Surrogate-model predictions

Calculations on one Fe atom in place of a host Al atom as a nearest neighbour of one Cr atom in an interstitial position in θ-Al2O3 with estimated HSE06 yield a complex binding energy with E_F at mid-gap of 0.96 eV. With ML-HSE06, we obtain for a Fe_Al substitution next to tantalum in place of one aluminum atom in zinc-blende AlAs (remark: shallow levels aren't counted) a +2/+1 ionization level above the VBM of 0.4 eV.